compound; symmetry; method; remark; top zone-centre optical mode [cm⁻¹]
BeNiGeAu₄S₄; P3m1, #156; ML-r²SCAN+rVV10; without LO-TO splitting; 567
Sr₄Hf₂Cu₆Mo₃O₂₀; C2, #5; ML-r²SCAN+U; without LO-TO splitting; 848
Sc₂Ti₄O₉; Cc, #9; ML-r²SCAN+U; without LO-TO splitting; 687
SrZr(BO3)2; Pa-3; ML-DFT-r2SCAN; without LO-TO splitting; 1325
Ag₆SbAsS₆; R3, #146; ML-DFT-r2SCAN; without LO-TO splitting; 360
La₂Tb₃InS₉; P2₁/m, #11; ML-DFT-r2SCAN; without LO-TO splitting; 356
KUO₃; P1, #1; ML-r²SCAN+U; without LO-TO splitting; 682
FeSiAg₂GeSe₆; P1̄, #2; ML-DFT-r2SCAN; without LO-TO splitting; 414
BaNiO₃; P2₁/c, #14; ML-DFT-r2SCAN; without LO-TO splitting; 672
TcGeTeO₆; P3̄1c, #163; ML-r²SCAN+U; without LO-TO splitting; 724
Ba₃Fe₂H₂O₅; I4/mmm, #139; ML-DFT-r2SCAN; without LO-TO splitting; 1204
KPaO2Se; P4mm; ML-DFT-r2SCAN; without LO-TO splitting; 592
Hf₂MgZnW₂O₁₂; P3̄1c, #163; ML-DFT-r2SCAN; without LO-TO splitting; 861
RhSi₁₅C₁₆; Cm, #8; ML-DFT-r2SCAN; without LO-TO splitting; 984
WMn₃Te₄Se₄; P6̄m2, #187; ML-r²SCAN+rVV10; without LO-TO splitting; 287
NaVNi₂Mo₂O₉; P1̄, #2; ML-r²SCAN+U; without LO-TO splitting; 810